Surrogate-model predictions

NdS2(100) [P2_1/c]/PbTiO3(100) [P4mm] interface by ML-r2SCAN+rVV10 -> W_sep 1.4 J/m^2
Na(111) [Im-3m]/PrMg2(111) [Fd-3m] interface by ML-r2SCAN+rVV10 -> W_sep 0.93 J/m^2